Q: What does ML-r²SCAN give for tetragonal Cs3Rb3Cu2F12 (space group No. 87)?
A: The elastic shear modulus is 13.6 GPa.